Properties predicted by machine learning for known or invented materials (not simulated directly)

Crystal  Space group  Method  Remark  Result
glassy Zn-In-Ga-O (cation ratio Zn:In:Ga = 66:26:8)  -  ML-r²SCAN+rVV10  a learned potential made the glass  E 97 GPa
orthorhombic Ba3Ge5 (barium germanide)  Cmcm  ML-r²SCAN  -  plasma energy 2.1 eV
amorphous Sr52Si42Mg6 oxide  -  ML-r²SCAN  a learned potential made the glass  energy of formation -3.2 eV/atom
MnO2(110)/InS(101) junction  -  ML-r²SCAN+rVV10 with HSE06 band edges  -  hole barrier from the film into the substrate -1.2 eV
triclinic CaGd6Mg2Se6Te6  P-1  ML-r²SCAN+rVV10  without LO-TO splitting  highest-frequency Γ mode without LO–TO splitting 230 1/cm
Sc2CuGePdAu  I4/mmm  ML-r²SCAN, quasi-harmonic to first order  -  direction-averaged linear expansion coefficient αL(300 K) computed with the r2SCAN functional 14 ×10⁻⁶ K⁻¹
ML PtS2/Au(111) interface  -  ML-r²SCAN+rVV10 with HSE06 band edges  this method failed a lab check  n-type Schottky barrier height 0.9 eV
K2O(111) with a TiAl(101) overlayer  -  ML-r²SCAN+rVV10 with HSE06 band edges  this method failed a lab check  n-type Schottky barrier height 2.5 eV
hexagonal ordered Zr0.25Ti0.75(0001)  P63/mmc  ML-RPBE  -  Ead of H using RPBE -1.0 eV
cubic Li3TaPd3S4 (lithium tantalum palladium sulfide)  P-43m  ML-r²SCAN  -  modulus of rigidity (G) 20 GPa
orthorhombic GaLaOS2(111)  Pbcm  ML-r²SCAN  -  γ_surf 0.7 J m-2
orthorhombic AgScZrSe4 (silver scandium zirconium selenide)  Imma  ML-r²SCAN+rVV10  without LO-TO splitting  highest-frequency Γ mode without LO–TO splitting 282 1/cm
6H-SiC(0001) contacted by Y  -  ML-r²SCAN  -  interfacial energy 0.6 J m-2
glassy Si-B-O-N (cation ratio Si:B = 77:23, N/(N+O) = 0.52)  -  ML-r²SCAN+rVV10  a learned potential made the glass  E 144 GPa
I-42d ZnSnSb2(100) on Pnma Sr2Sn(101)  -  ML-r²SCAN+rVV10 with HSE06 band edges  -  hole barrier from the film into the substrate 0.1 eV
InP with a Nb0.9Si0.1O2.45 overlayer  -  ML-r²SCAN with hybrid band edges  a learned potential made the glass; this method failed a lab check  CBO (insulator relative to the semiconductor) 1.3 eV
tetragonal La-Y-In compound La8YIn  P4/mmm  ML-PBEsol  -  modulus of rigidity (G) 18 GPa
glassy Al-Ba-O-N (cation ratio Al:Ba = 84:16, N/(N+O) = 0.38)  -  ML-r²SCAN with HSE06's shift  a learned potential made the glass; this method failed a lab check  estimated Tauc optical gap 4.1 eV
tetragonal CsCuS4Si  I4/mcm  ML-HSEsol  -  estimated VBM–CBM gap 2.0 eV
Cmc21 Cs2Se3(010) on I4/mmm Bi2O2Se(103)  -  ML-r²SCAN+rVV10 with HSE06 band edges  -  hole barrier from the film into the substrate 0.1 eV
CaSn3 on ZnO(10-10)  -  ML-r²SCAN  -  interfacial energy -1.2 J m-2
Si(111) contacted by HfGe2  -  ML-r²SCAN  -  interfacial energy 0.7 J m-2
ZnO(000-1) contacted by Nb4N5  -  ML-r²SCAN with HSE06 band edges  this method failed a lab check  n-type Schottky barrier height 0.2 eV
Nb3In5Pd2O19  Fd-3m  ML-r²SCAN  -  formation energy per atom -1.9 eV/atom